# Properties predicted by machine learning for possibly hypothetical materials (not first-principles results)

ML-r2SCAN+rVV10 run on La4Zr6FeBrCl15 (space group P3m1, No. 156) finished: ferromagnetic stabilization energy relative to the lowest competing magnetic order = -2 meV per magnetic atom
ML-DFT (r2SCAN) run on Sr2MnO4 (space group I4/mmm) finished: transverse elastic wave velocity v_t = 4.00 km/s
ML-DFT (r2SCAN) run on Ag3Ir8B6 (space group Fmmm, No. 69) finished: minimum Drude plasma frequency over polarization directions = 2.68 eV
ML-DFT (r2SCAN) run on Sr2PtAgP2 (space group P-6m2, No. 187) finished: ε_2^inter(5 eV) = 6.35